Estimates, from a fitted model

Columns: ML-estimated atomic volume [Å³]; ML-estimated highest phonon frequency [cm⁻¹]
R-3m Ba2Pt3Se8 | 26 230
P2/c Na4CoReO6 | 11.3 670
Sr0.1Cu0.9N4H6O5 | 9.7 3400
CrSnO3.98S0.02 | 10.8 810
Ca3In4O9 | 13.3 630
SmCrTeO6 | 12.6 730
NaMgGeW2Au3 | 17.6 310
P2_1/c Pr5C2N9 | 15.0 1900